Properties predicted by machine learning for possibly hypothetical materials:

We ran ML-r2SCAN+rVV10 on Pt3Sn(111) on OsB2(110) (ruthenium diboride structure) (remark: this method failed a lab check) and found that its work of separation is 3.31 J/m².